# Approximate values from a learned model for real and hypothetical materials (not first-principles results)

GaSeI [Pnnm] by ML-HSE06+D3 => predicted electronic band gap 2.78 eV